Estimates for ideal, clean interfaces

| Formula | Method | Remark | Result |
|---|---|---|---|
| cubic LaPd3(100) grown on tetragonal AgGaSe2(110) | ML-predicted r2SCAN+rVV10 | this method failed a lab check: work of separation | ideal work of separation (W_sep) 1.71 J m⁻² |
| hexagonal Cd(0001) grown on orthorhombic LaRh(010) | ML-predicted r2SCAN+rVV10 | - | ideal work of separation (W_sep) 1.5 J m⁻² |
| cubic ScPt3(111) grown on cubic Au(111) | ML-predicted r2SCAN+rVV10 | - | ideal work of separation (W_sep) 3.26 J m⁻² |
| orthorhombic NiSb2(110) grown on orthorhombic CaTiO3(001) | ML-predicted r2SCAN+rVV10 | this method failed a lab check: work of separation | ideal work of separation (W_sep) 0.78 J m⁻² |
| monoclinic Ga2O3(100) grown on orthorhombic RuP2(101) | ML-predicted r2SCAN+rVV10 | - | ideal work of separation (W_sep) 0.81 J m⁻² |
| hexagonal LaCu2(10-11) grown on hexagonal MoTe2(0001) | ML-predicted r2SCAN+rVV10 | this method failed a lab check: work of separation | ideal work of separation (W_sep) 0.95 J m⁻² |
| hexagonal Be(10-11) grown on cubic YPt3(110) | ML-predicted r2SCAN+rVV10 | - | ideal work of separation (W_sep) 4.63 J m⁻² |
| cubic Ag(111) grown on monoclinic BiO2(111) | ML-predicted r2SCAN+rVV10 | this method failed a lab check: work of separation | ideal work of separation (W_sep) 1.83 J m⁻² |
| cubic TmTl(110) grown on orthorhombic Cu3Al(100) | ML-predicted r2SCAN+rVV10 | - | ideal work of separation (W_sep) 2.39 J m⁻² |
| cubic ZrRu(100) grown on tetragonal Ti5Si4(001) | ML-predicted r2SCAN+rVV10 | - | ideal work of separation (W_sep) 4.73 J m⁻² |
| P6322 Ni3N(0001) on Pnma SnSe(100) | ML-predicted r2SCAN+rVV10 | this method failed a lab check: work of separation | ideal work of separation (W_sep) 1.81 J m⁻² |
| orthorhombic V3B4(001) grown on orthorhombic FeB(001) | ML-predicted r2SCAN+rVV10 | - | ideal work of separation (W_sep) 4.55 J m⁻² |
| R32 Ni3S2(10-11) on Pm-3m ScPd3(110) | ML-predicted r2SCAN+rVV10 | - | ideal work of separation (W_sep) 2.21 J m⁻² |
| monoclinic MoO2(100) grown on cubic NbRh3(111) | ML-predicted r2SCAN+rVV10 | - | ideal work of separation (W_sep) 2.64 J m⁻² |
| Im-3m Fe(110) on C2/c Cu6Sn5(001) | ML-predicted r2SCAN+rVV10 | - | ideal work of separation (W_sep) 2.79 J m⁻² |
| TiSi2(111) (Fddd) grown on hexagonal Er(10-10) | ML-predicted r2SCAN+rVV10 | - | ideal work of separation (W_sep) 3.15 J m⁻² |
| tetragonal AlInP2(112) [zincblende (110)] grown on cubic La2O3(110) | ML-predicted r2SCAN+rVV10 | - | ideal work of separation (W_sep) 1.72 J m⁻² |
| Cd(0001)/BeAl2O4(101) (olivine structure) interface | ML-predicted r2SCAN+rVV10 | this method failed a lab check: a work of adhesion's change between two substrates | separation work 0.66 J m⁻² |
| K(110)/Ta2Si(101) (CuAl2 structure) interface | ML-predicted r2SCAN+rVV10 | this method has passed no lab check, and failed one on pairs that react | separation work 0.96 J m⁻² |
| cubic TmMg(110) grown on cubic RbH(110) | ML-predicted r2SCAN+rVV10 | this method failed a lab check: work of separation | ideal work of separation (W_sep) 0.88 J m⁻² |
| cubic Cu3TaSe4(110) grown on orthorhombic MoO3(100) | ML-predicted r2SCAN+rVV10 | - | ideal work of separation (W_sep) 0.44 J m⁻² |
| cubic HoTe(100) grown on cubic Ni3Si(100) | ML-predicted r2SCAN+rVV10 | - | ideal work of separation (W_sep) 2.59 J m⁻² |
| cubic GaSb(100) grown on cubic Li3NbO4(100) | ML-predicted r2SCAN+rVV10 | - | ideal work of separation (W_sep) 0.64 J m⁻² |
| tetragonal NbIr(110) grown on cubic CaF2(110) | ML-predicted r2SCAN+rVV10 | this method failed a lab check: work of separation | ideal work of separation (W_sep) 1.28 J m⁻² |
| Pnma NiGe(001) on P63/mmc TiSe(10-10) | ML-predicted r2SCAN+rVV10 | - | ideal work of separation (W_sep) 1.11 J m⁻² |
| Pmmn RuB2(001) on R-3m RbPrSe2(10-14) | ML-predicted r2SCAN+rVV10 | this method failed a lab check: work of separation | ideal work of separation (W_sep) 1.6 J m⁻² |
| cubic VH2(111) grown on hexagonal Ru7B3(0001) | ML-predicted r2SCAN+rVV10 | - | ideal work of separation (W_sep) 3.75 J m⁻² |
| orthorhombic Mo2C(111) grown on tetragonal MoSi2(001) | ML-predicted r2SCAN+rVV10 | - | ideal work of separation (W_sep) 4.1 J m⁻² |
| trigonal TiSe2(0001) grown on monoclinic In2Si2O7(110) | ML-predicted r2SCAN+rVV10 | this method failed a lab check: work of separation | ideal work of separation (W_sep) 0.32 J m⁻² |
| orthorhombic Cu3Al(100) grown on cubic Be2C(111) | ML-predicted r2SCAN+rVV10 | this method failed a lab check: work of separation | ideal work of separation (W_sep) 1.33 J m⁻² |
| F-43m ZnTe(111)A on P-3m1 Ge2Sb2Te5(0001) | ML-predicted r2SCAN+rVV10 | - | ideal work of separation (W_sep) 0.33 J m⁻² |
| tetragonal Mo5Si3(100) grown on orthorhombic Ti9Se2(010) | ML-predicted r2SCAN+rVV10 | - | ideal work of separation (W_sep) 3.17 J m⁻² |